In0.3125Al0.6875As0.1875P0.8125/AlAs on Ge(110)
functional: ML-HSE06 with spin–orbit coupling
remark: this method failed a lab check
electron barrier from the first layer into the second: 0.0 eV

Zn0.0625Mg0.9375S/Si0.21875Ge0.6875Sn0.09375 on Ge(001)
functional: ML-HSE06 with spin–orbit coupling
remark: this method failed a lab check
electron barrier from the first layer into the second: -0.4 eV

interface of In₀.₅₆₂₅Al₀.₂₅Ga₀.₁₈₇₅As with AlAsSb (Sb fraction 0.4375), strained to GaSb (110)
functional: ML-HSE06 with spin–orbit coupling
remark: this method failed a lab check
electron barrier from the first layer into the second: 0.9 eV

CdS/In0.875Al0.125As on InP(001)
functional: ML-HSE06 with spin–orbit coupling
remark: this method failed a lab check
electron barrier from the first layer into the second: -0.1 eV

interface of ZnCdSe (Zn fraction 0.1875) with AlAsSb (Sb fraction 0.75), strained to InAs (001)
functional: ML-HSE06 with spin–orbit coupling
remark: this method failed a lab check
electron barrier from the first layer into the second: 1.0 eV

interface of Zn₀.₄₃₇₅Mg₀.₅₆₂₅Se₀.₄₃₇₅Te₀.₅₆₂₅ with ZnMgTe (Zn fraction 0.375), strained to ZnTe (001)
functional: ML-HSE06 with spin–orbit coupling
remark: this method failed a lab check
electron barrier from the first layer into the second: 0.4 eV

interface of Zn₀.₂₅Mg₀.₇₅Se₀.₇₅Te₀.₂₅ with InAlSb (In fraction 0.0625), strained to AlSb (001)
functional: ML-HSE06 with spin–orbit coupling
remark: this method failed a lab check
electron barrier from the first layer into the second: 0.5 eV

GaSb/In0.4375Al0.5625As0.25Sb0.75 on AlSb(001)
functional: ML-HSE06 with spin–orbit coupling
remark: this method failed a lab check
electron barrier from the first layer into the second: 0.2 eV

Si0.375Ge0.625/AlP on GaAs(001)
functional: ML-HSE06 with spin–orbit coupling
remark: this method failed a lab check
electron barrier from the first layer into the second: -0.3 eV

In0.375Ga0.625As0.125P0.875/AlAs on GaAs(001)
functional: ML-HSE06 with spin–orbit coupling
remark: this method failed a lab check
electron barrier from the first layer into the second: 0.0 eV

interface of In₀.₁₂₅Ga₀.₈₇₅As₀.₈₁₂₅Sb₀.₁₈₇₅ with Hg₀.₃₁₂₅Cd₀.₅₆₂₅Mg₀.₁₂₅S, strained to In₀.₃₇₅Al₀.₆₂₅As (001)
functional: ML-HSE06 with spin–orbit coupling
remark: this method failed a lab check
electron barrier from the first layer into the second: -0.4 eV

interface of AlAsSb (Sb fraction 0.3125) with In₀.₃₁₂₅Al₀.₆₈₇₅As₀.₅Sb₀.₅, strained to AlAs₀.₂₅Sb₀.₇₅ (110)
functional: ML-HSE06 with spin–orbit coupling
remark: this method failed a lab check
electron barrier from the first layer into the second: 0.1 eV

Ge/GaAs0.0625Sb0.9375 on InAs(001)
functional: ML-HSE06 with spin–orbit coupling
remark: this method failed a lab check
electron barrier from the first layer into the second: 0.7 eV

interface of Cd₀.₅₆₂₅Mg₀.₄₃₇₅S₀.₃₇₅Se₀.₆₂₅ with MgSSe (Se fraction 0.5625), strained to InP (001)
functional: ML-HSE06 with spin–orbit coupling
remark: this method failed a lab check
electron barrier from the first layer into the second: 0.9 eV

interface of HgMgSe (Hg fraction 0.6875) with GaSb, strained to CdTe (001)
functional: ML-HSE06 with spin–orbit coupling
remark: this method failed a lab check
electron barrier from the first layer into the second: 0.7 eV

interface of HgMgTe (Hg fraction 0.125) with HgMgTe (Hg fraction 0.625), strained to CdTe (110)
functional: ML-HSE06 with spin–orbit coupling
remark: this method failed a lab check
electron barrier from the first layer into the second: -1.0 eV

In0.0625Al0.5Ga0.4375Sb/ZnSe0.0625Te0.9375 on InAs(001)
functional: ML-HSE06 with spin–orbit coupling
remark: this method failed a lab check
electron barrier from the first layer into the second: 0.1 eV

interface of ZnTe with In₀.₂₅Al₀.₇₅As₀.₁₈₇₅Sb₀.₈₁₂₅, strained to InP (001)
functional: ML-HSE06 with spin–orbit coupling
remark: this method failed a lab check
electron barrier from the first layer into the second: -0.4 eV

interface of In₀.₁₂₅Ga₀.₈₇₅As₀.₁₂₅Sb₀.₈₇₅ with In₀.₃₁₂₅Al₀.₆₈₇₅As₀.₃₇₅Sb₀.₆₂₅, strained to GaSb (110)
functional: ML-HSE06 with spin–orbit coupling
remark: this method failed a lab check
electron barrier from the first layer into the second: 0.5 eV

interface of InAlAs (In fraction 0.4375) with InAs, strained to GaAs (110)
functional: ML-HSE06 with spin–orbit coupling
remark: this method failed a lab check
electron barrier from the first layer into the second: -0.7 eV

interface of InGaAs (In fraction 0.1875) with InGaP (In fraction 0.125), strained to InAs (001)
functional: ML-HSE06 with spin–orbit coupling
remark: this method failed a lab check
electron barrier from the first layer into the second: 0.3 eV

CdSe/InP0.5625Sb0.4375 on Zn0.3125Mg0.6875Te(110)
functional: ML-HSE06 with spin–orbit coupling
remark: this method failed a lab check
electron barrier from the first layer into the second: 0.0 eV

interface of AlP with AlGaAs (Al fraction 0.875), strained to Si₀.₀₃₁₂₅Ge₀.₉₆₈₇₅ (110)
functional: ML-HSE06 with spin–orbit coupling
remark: this method failed a lab check
electron barrier from the first layer into the second: 0.4 eV

In0.5Al0.5As0.875P0.125/InAs0.4375P0.5625 on InP(001)
functional: ML-HSE06 with spin–orbit coupling
remark: this method failed a lab check
electron barrier from the first layer into the second: -0.5 eV

interface of AlN with MgZnO (Mg fraction 0.125), strained to ZnO (0001)
functional: ML-HSE06 with spin–orbit coupling
remark: this method failed a lab check
electron barrier from the first layer into the second: -1.4 eV

interface of InGaAs (In fraction 0.5625) with ZnCdS (Zn fraction 0.0625), strained to GaAs (001)
functional: ML-HSE06 with spin–orbit coupling
remark: this method failed a lab check
electron barrier from the first layer into the second: -0.1 eV

In0.125Al0.3125Ga0.5625As0.375P0.625/In0.3125Al0.6875P on GaAs(110)
functional: ML-HSE06 with spin–orbit coupling
remark: this method failed a lab check
electron barrier from the first layer into the second: -0.2 eV

In0.4375Al0.125Ga0.4375P/Al0.4375Ga0.5625As on InP(001)
functional: ML-HSE06 with spin–orbit coupling
remark: this method failed a lab check
electron barrier from the first layer into the second: 0.0 eV

interface of InGaP (In fraction 0.5) with GaAsSb (Sb fraction 0.1875), strained to Al₀.₅Ga₀.₅As (001)
functional: ML-HSE06 with spin–orbit coupling
remark: this method failed a lab check
electron barrier from the first layer into the second: -0.2 eV

interface of AlSb with In₀.₁₈₇₅Al₀.₈₁₂₅As₀.₃₇₅Sb₀.₆₂₅, strained to In₀.₃₇₅Ga₀.₆₂₅As (001)
functional: ML-HSE06 with spin–orbit coupling
remark: this method failed a lab check
electron barrier from the first layer into the second: 0.1 eV

interface of InAsP (P fraction 0.3125) with In₀.₀₆₂₅Al₀.₈₁₂₅Ga₀.₁₂₅As₀.₆₂₅Sb₀.₃₇₅, strained to GaSb (001)
functional: ML-HSE06 with spin–orbit coupling
remark: this method failed a lab check
electron barrier from the first layer into the second: 0.9 eV

interface of MgSTe (Te fraction 0.6875) with AlSb, strained to Zn₀.₃₇₅Cd₀.₆₂₅Se (001)
functional: ML-HSE06 with spin–orbit coupling
remark: this method failed a lab check
electron barrier from the first layer into the second: -0.1 eV